Estimates for ideal, clean interfaces

- P63/mmc Ti2InN(0001) on Pnma BaSi2O5(100): ML-r2SCAN+rVV10 (remark: this method failed a lab check: work of separation) work of interfacial separation 0.38 J/m2
- Pm-3m YMg(110) on I-42d CuAlS2(101): ML-r2SCAN+rVV10 (remark: this method failed a lab check: work of separation) work of interfacial separation 1.88 J/m2
- I4/mmm Pa(110) on P63/mmc Ru(10-11): ML-r2SCAN+rVV10 work of interfacial separation 5.81 J/m2
- hexagonal La(0001) on LaB6(111): ML-r2SCAN+rVV10 work of interfacial separation 2.11 J/m2
- Ag3PS4(100) on MgI2(0001): ML-r2SCAN+rVV10 work of interfacial separation 0.2 J/m2
- Hf3Si2(100) on ThN(100): ML-r2SCAN+rVV10 work of interfacial separation 2.97 J/m2
- Zn(0001) deposited on β-silicon nitride-type Si3N4(10−10): ML-r2SCAN+rVV10 (remark: this method failed its lab check) work of separation (WoS) 0.97 J/m2
- Ce(111) deposited on Ta3N5(110): ML-r2SCAN+rVV10 (remark: this method failed its lab check) work of separation (WoS) 2.87 J/m2